Calculated results with some random noise added

approximate HSE06 predicts that interstitial Li beside Li on the Ga site in wurtzite GaN has a +1/0 ionization level above the VBM of -0.49 eV.
approximate HSE06 predicts that H at an interstitial site paired with one S atom in place of a host C atom at nearest-neighbour distance in 4H-SiC (space group P63mc) has a neutral-state association energy of 2.72 eV.
approximate HSE06 predicts that the first-neighbour pair formed by substitutional F on the O site and the Al-on-Mg substitution in rock-salt MgO has a Fermi-level-dependent binding energy at the valence band's top of -0.65 eV.
approximate HSE06 gives the 1NN complex of Ge occupying one Si site with Hf occupying one Si site in β-Si3N4 a transition level above valence band (0/-2) of 4.62 eV.
approximate HSE06 gives the N vacancy directly beside Zr substituting for Al in wurtzite AlN an energy lowering upon pairing, Zr_Al(+1) + v_N(+2) → Zr_Al–v_N(+3) of -0.47 eV.
approximate HSE06 predicts that the Cl_O-V_O pair in zincite (ZnO) has a stabilization energy of the pair in Cl_O(+1) + v_O(0) → Cl_O–v_O(+1) of 0.12 eV.
approximate HSE06 predicts that Zr substituting for Y directly beside one Si atom in place of a host Y atom in bixbyite Y2O3 has a defect-pair binding energy for Si_Y(-1) + Zr_Y(+1) → Si_Y–Zr_Y(0) of 0.46 eV.
approximate HSE06 gives a vacancy of Zn next to interstitial H in zinc-blende ZnS (space group F-43m) an equilibrium binding energy at mid-gap of 2.09 eV.